Machine-learning estimates, not calculations

crystal & method & remark & work of separation [J/m²] \\
\hline
hexagonal NbAu$_2$(10$\bar{1}$0)/hexagonal Os(0001) interface & ML-r²SCAN+rVV10 & - & 5.36 \\
monoclinic Cu$_2$SnS$_3$(010)/orthorhombic Sc$_2$S$_3$(001) interface & ML-r²SCAN+rVV10 & - & 1.28 \\
hexagonal Os(10$\bar{1}$1)/cubic ZrN(100) interface & ML-r²SCAN+rVV10 & - & 3.54 \\
cubic Li(100)/cubic Ca$_3$PN(100) interface & ML-r²SCAN+rVV10 & this method failed a lab check: work of separation & 1 \\
cubic SrHg(111)/trigonal MgCl$_2$(0001) interface & ML-r²SCAN+rVV10 & this method failed a lab check: work of separation & 0.3 \\
tetragonal MoO$_2$(100)/tetragonal Rb$_2$HgO$_2$(101) interface & ML-r²SCAN+rVV10 & this method failed a lab check: work of separation & 0.37 \\
cubic Ba$_3$SnO(100)/tetragonal InBi(001) interface & ML-r²SCAN+rVV10 & - & 1.19 \\
cubic HoHg(100)/cubic Mo$_3$Ge(111) interface & ML-r²SCAN+rVV10 & - & 3.64 \\
cubic YNiBi(110)/orthorhombic Ag$_2$GeO$_3$(011) interface & ML-r²SCAN+rVV10 & - & 2.43 \\
cubic ErSb(100)/cubic HfMo$_2$(100) interface & ML-r²SCAN+rVV10 & - & 2.51 \\
Fm-3m Cu(100) on Fm-3m CdO(100) & ML-r²SCAN+rVV10 & this method failed a lab check: work of separation & 1.47 \\
Cmcm HfGe2(001) on P63/mmc AuSn(0001) & ML-r²SCAN+rVV10 & - & 1.96 \\